Estimates, from a fitted model

# ML-estimated volume per atom V₀ [Å³ per atom]; ML-estimated formation enthalpy [eV/atom]; ML-estimated Debye characteristic temperature [kelvin]
SiP2H17C6Br3O2 (P-1, #2), 12.55 -0.35 210
LaMg2Pb2, 28.2 -0.47 201
Te0.8Se0.2Cl4 (C2/c, #15), 29.5 -0.60 152
Cs3Si2P5S18, 26.9 -0.74 197
GeSbPt (Pbca, #61), 19.81 -0.46 310
potassium tetrabromoaluminate, 34.7 -1.67 132
Na4NiAuO5 (P2_1/m, #11), 12.80 -1.31 344
CaCoNi5 (R-3m, #166), 13.34 -0.14 395
Cs3NbP2O9, 18.64 -2.65 242
Rb2Ca2Cu3F12, 14.48 -2.87 332
GaAs5S14, 24.9 -0.21 208
BePd0.2Pt0.8, 11.25 -0.71 352
Li2Co2Te3O9 (P63/m), 13.72 -1.43 299
K2PH5O6, 11.52 -1.73 346
Li2NiSe0.1S1.9F, 14.68 -1.48 366
niobium dinitride, 9.64 -0.73 710
PrP3, 20.9 -0.92 323
Na9Ga3Si12O32F2, 13.07 -2.89 504
DyFe2Ag2, 17.72 -0.01 247
Ca2Sm3Sb3O14, 13.17 -2.86 483
RbB3H2O5F2, 11.71 -2.39 342
Cs2MnAgI5, 41.4 -1.14 104
ZrAsO4F, 13.73 -2.70 432
Ca3(BO3)P, 16.35 -2.66 496